Surrogate-model predictions

Calculations on P4/nmm BiOBr(001) on Fm-3m LiCl(100) with ML-estimated r2SCAN+rVV10 yield a work of separation of 0.18 J m-2.
With ML-estimated r2SCAN+rVV10, we obtain for orthorhombic Pd3Te2(010)/cubic FeS2(100) (remark: this method failed a lab check: work of separation) a work of separation of 1.38 J m-2.
Calculations on P-6m2 GaSe(0001) on Pnma MoO3(100) with ML-estimated r2SCAN+rVV10 yield a work of separation of 0.2 J m-2.
With ML-estimated r2SCAN+rVV10, we obtain for AlB2-type YSi2(10-10)/hexagonal PdTe(10-10) a work of separation of 1.33 J m-2.
With ML-estimated r2SCAN+rVV10, we obtain for bcc Nb(110)/chalcopyrite CuBS2(101) (remark: this method failed a lab check: work of separation) a work of separation of 2.8 J m-2.
Calculations on tetragonal LaOBr(001)/rhombohedral CuAlO2(01-12) with ML-estimated r2SCAN+rVV10 yield a work of separation of 0.34 J m-2.
Calculations on antiperovskite Ti3AlN(100)/cubic LaS(100) with ML-estimated r2SCAN+rVV10 yield a work of separation of 1.88 J m-2.
With ML-estimated r2SCAN+rVV10, we obtain for Fm-3m Co2MnSi(111) on Immm Rb2PtS2(011) (remark: this method failed a lab check: work of separation) a work of separation of 1.1 J m-2.